Surrogate-model predictions

Formula	Functional	Remark	Work of separation [J m-2]
Fm-3m Au(111) covered by Pnnm CrB4(101)	ML-r²SCAN+rVV10	-	2.5
F-43m ZnSe(100) covered by I-43d Y2C3(100)	ML-r²SCAN+rVV10	this method failed a lab check: work of separation	1.8
P63mc InN(0001)A covered by R-3m RbErO2(0001)	ML-r²SCAN+rVV10	-	0.6
Fm-3m Au(111) on Pnma Ca3AsN(110)	ML-r²SCAN+rVV10	this method failed a lab check: work of separation	1.4
P-3m1 Ac2O3(0001) covered by Immm Nb3B4(101)	ML-r²SCAN+rVV10	this method failed a lab check: work of separation	2
P21 Te2O5(001) covered by I4/mmm In(001)	ML-r²SCAN+rVV10	this method failed a lab check: work of separation	0.8
F-43m NbRuSb(110) covered by Pm-3m NbO(100)	ML-r²SCAN+rVV10	this method failed a lab check: work of separation	3.2
P63/mmc Zr(0001) covered by P6/mmm YGa2(0001)	ML-r²SCAN+rVV10	-	3.1
R3m NiS(02-21) covered by P4/mbm Ta3B2(111)	ML-r²SCAN+rVV10	-	3.8
I4/mcm Cr5B3(001) on Fd-3m LaRh2(100)	ML-r²SCAN+rVV10	-	4.3
Pnma NdGaO3(110) covered by Fd-3m YPt2(111)	ML-r²SCAN+rVV10	this method failed a lab check: work of separation	2.5
Fm-3m Li3Sb(110) covered by Fm-3m NiSi2(110)	ML-r²SCAN+rVV10	this method failed a lab check: work of separation	1.1
Pm-3m ThRh3(100) on P4/mmm TiAl(001)	ML-r²SCAN+rVV10	-	7.1
Cmcm NaAlF4(010) covered by Pm-3m Sr3SnO(110)	ML-r²SCAN+rVV10	this method failed a lab check: work of separation	0.6
I4/mmm TaNi2(001) covered by Fm-3m Co2MnGa(110)	ML-r²SCAN+rVV10	-	4.3
Fm-3m CaF2(111) covered by Immm LiC(101)	ML-r²SCAN+rVV10	-	0.4